Estimates, from a fitted model

For each compound: ML-estimated Debye temperature Θ_D [K]; ML-estimated thermal expansion coefficient α [10⁻⁶ K⁻¹]
Sr2CoBr3Cl (#129) 190 22.4
Ti0.8Ni2Sn2.2 320 12.7
LaSe3 220 14.2
F-43m SrCdNiGe 240 16.8
Y13Ti7Ge16O15 360 11.5
CeSi3 410 12.2
CoAsSO 300 13.5
Tl2La5Fe3 160 12.2
Nb0.5Ti2.5 310 8.8
Rh0.31Ir0.69Te1.8 230 10.5
Ta0.74Ru1.26 330 7.6
NdB2Si2 530 9.1
Ge0.36As1.64Pd 290 11.4
Ge0.7In0.3Te 190 16.2
Pr2PdGe3 290 13.5
SmNi0.312Bi2.08Pt0.468 180 13.9
ZrRhP 440 8.8
YTiC2 650 8.8
Mo5Sn1.69As1.31 350 8.4
BaS2P3O12 340 19.7
KCrH4P4O10 390 20.0
P21/c As2Se2.76S0.24 180 23.4
Al2NiCu6Bi2Pd 250 14.8
Sr2CuTe0.41W0.59O6 390 11.0
HoIr3 200 7.6
Ge12Pt4S 240 11.4
LiNi6P4 390 13.0
TmHfO 310 9.2
Co1.11Fe0.89CrGe 350 12.3
TaVS5 250 13.7
DyVSi (#129) 330 10.1
ScCoSi6P6O4 490 4.1